Approximate values from a learned model for known or invented materials (not simulated directly).

We ran ML-r2SCAN+rVV10 on amorphous Bi69Zr23Ba8 oxide (remark: a learned potential made the glass) and found that its formation energy per atom is -2.03 eV per atom. We ran ML-r2SCAN meta-GGA on the (010) surface of ScTi8N11 (P-1) and found that its surface energy per unit area is 1.23 J/m². We ran ML-r2SCAN+rVV10 with HSE06 band edges on an arsenic vacancy in CdAs4 (P4_12_12) (remark: further charges may be stable) and found that its (+/0) CTL above the VBM is 0.51 eV. When Ge on Sb's site in KNaAgSb (P-1) is calculated with ML-r2SCAN+rVV10 with HSE06 band edges (remark: further charges may be stable), the acceptor ionization energy (0/−) is 0.73 eV. We ran ML-r2SCAN with HSE06 band edges on Nb on CdSe(10-10) (remark: this method failed a lab check) and found that its n-SBH is -0.24 eV. We ran ML-r2SCAN meta-GGA on VNi6Sb (Pmm2) and found that its bulk modulus K is 210 GPa. We ran ML-r2SCAN on a learned potential's paths on migration of the cadmium interstitial in CdGa4P4Se (R3m) (ion charge: 2, path: the easiest) and found that its activation barrier for hopping is 0.29 eV. When P42/mnm FeGa3(001) on I4/mmm PbF4(001) is calculated with ML-r2SCAN+rVV10 (remark: this method failed a lab check), the interfacial work of separation is 3.89 J/m². When Pnma YAlO3(100) on C2/m Ga2O3(100) is calculated with ML-r2SCAN+rVV10 (remark: this method failed a lab check), the interfacial work of separation is 1.29 J/m². When TiN(001) on a wolframite-structured InTaO4(010) substrate is calculated with ML-r2SCAN+rVV10 with HSE06 band edges, the n-SBH is 1.12 eV. We ran ML-HSE06 hybrid DFT on a-As–S (42 at.% As and 58 at.% S) (remark: a learned potential made the glass) and found that its estimated energy gap excluding band tails is 2.66 eV. When AcYO2(O2) (R3) is calculated with ML-r2SCAN0 (remark: without LO-TO splitting), the top zone-centre optical mode is 849 1/cm.